Machine-learning estimates, not calculations

When Cr interstitial with charge +3 in ZrO2 (tetragonal) is calculated with estimated HSE06, the hopping barrier for long-range diffusion is 2.4 eV. When an extra, interstitial nitrogen atom beside calcium replacing a silicon atom in β-Si3N4 is calculated with ML-predicted HSE06, the binding energy (positive if they attract) (Ca_Si(-2) + N_i(-1) → Ca_Si–N_i(-3)) is -0.73 eV.